Surrogate-model predictions

* silicon, Ag substituting for Si next to B on the Si site: ML-estimated HSE06 (remark: shallow levels aren't counted) +1/0 level, VBM-referenced 0.08 eV
* wurtzite GaN (space group P63mc), Be at a site normally held by Ga directly beside Hf at a site normally held by Ga: ML-estimated HSE06 E_B (neutral) 3.38 eV
* monoclinic HfO2, P_Hf substitution next to substitutional sulfur on the oxygen sublattice: ML-predicted HSE06 E_B (neutral) 1.46 eV
* beta-Ga2O3 (space group C2/m), substitutional molybdenum on the gallium sublattice next to a gallium vacancy: estimated HSE06 equilibrium binding energy at the conduction band's bottom 0.49 eV
* 4H-silicon carbide, magnesium substitutional on silicon complexed with a vanadium interstitial: ML-predicted HSE06 pairing energy for Mg$_\text{Si}$ (q = -2) + vanadium$_\text{i}$ (q = +1) -> (Mg$_\text{Si}$-vanadium$_\text{i}$) (q = -1) (> 0 is attractive) 1.89 eV
* zinc-blende SiGe (space group F-43m), Zn_Si substitutional defect as a nearest neighbour of one N atom in an interstitial position, an ordered alloy: ML-estimated HSE06 energy gain upon Zn_Si(-1) + N_i(+1) → Zn_Si–N_i(0) 0.89 eV
* zinc-blende GaAs (space group F-43m), P at a site normally held by Ga next to one Sn atom in place of a host Ga atom: ML-estimated HSE06 (remark: shallow levels aren't counted) thermodynamic +3/+1 level above the valence band 0.49 eV
* InGaZnO4 (space group P2/m), Ba on the Ga sublattice immediately neighbouring Si on the Ga sublattice, an ordered alloy: ML-estimated HSE06 binding energy associated with Ba_Ga(+1) + Si_Ga(+1) → Ba_Ga–Si_Ga(+2) 0.24 eV
* zinc-blende ZnS, Na-on-Zn substitution next to Na at a site normally held by Zn: ML-estimated HSE06 reaction energy gain for Na_Zn(-1) + Na_Zn(-1) + h⁺ → Na_Zn–Na_Zn(-1) -0.03 eV
* h-BN (space group P63/mmc), Na on B's site next to Si on N's site: estimated HSE06 (remark: shallow levels aren't counted) transition level below conduction band (+2/+1) 3.82 eV
* ZrO2 (space group P21/c), interstitial gold diffusion, monoclinic, charge +1: ML-predicted r2SCAN migration barrier 2.48 eV
* alpha-quartz SiO2, interstitial F atom adjacent to P at a site normally held by O: ML-estimated HSE06 (remark: shallow levels aren't counted) energy of the 0/-1 transition above the valence band top 5.2 eV